Surrogate-model predictions

Calculations on ZrB12(110) [Fm-3m] grown on Ir(111) [Fm-3m] with ML-r2SCAN+rVV10 yield a work of separation of 5.76 J/m².